# Neural-network predictions for possibly hypothetical materials

compound, functional, remark, interfacial work of separation [J m-2]
strontium chloride (111) (Fm-3m) on top of magnesium (0001) (P6_3/mmc), ML-r2SCAN+rVV10, this method failed a lab check, 0.33